Surrogate-model predictions

P-Ti3AlC (100)/anti-Ruddlesden-Popper Na4OI2 (001) stack
functional: ML-r²SCAN+rVV10
remark: this method failed a lab check: work of separation
interface separation energy: 0.4 J/m²